Compound  Space group  Functional  Estimated bandgap [eV]
Al₃Nb₅B  C2/c, No. 15  ML-DFT (r2SCAN)  0.0